Estimated by a model fitted to DFT

At the ML-estimated r2SCAN+rVV10 level, P63/mmc InSe(0001) on Fm-3m RaF2(111) shows a work of separation per unit area of 0.8 J/m².
According to ML-estimated r2SCAN+rVV10, rhombohedral Bi(0001)/tetragonal Nb<sub>4</sub>O<sub>5</sub>(101) has a work of separation per unit area of 1.1 J/m².
At the ML-estimated r2SCAN+rVV10 level, trigonal Ta<sub>2</sub>C(10-10)/hexagonal V<sub>2</sub>AlC(0001) shows a work of separation per unit area of 6.23 J/m².
According to ML-estimated r2SCAN+rVV10, Pnma GeSe(100) on R-3 MnTiO3(0001) has a work of separation per unit area of 0.69 J/m².
At the ML-estimated r2SCAN+rVV10 level, hexagonal YSi<sub>2</sub>(10-10)/hexagonal CuScO<sub>2</sub>(10-10) (remark: this method failed a lab check: work of separation) shows a work of separation per unit area of 0.89 J/m².
At the ML-estimated r2SCAN+rVV10 level, orthorhombic AlGaN<sub>2</sub>(100) [wurtzite (11-20)]/hexagonal CaP(10-10) shows a work of separation per unit area of 1.56 J/m².
At the ML-estimated r2SCAN+rVV10 level, Pm-3m LaMg(110) on Pnma GdScO3(001) (remark: this method failed a lab check: work of separation) shows a work of separation per unit area of 1.84 J/m².
At the ML-estimated r2SCAN+rVV10 level, rhombohedral PtTe(0001)/hexagonal BaAg<sub>5</sub>(0001) shows a work of separation per unit area of 1.13 J/m².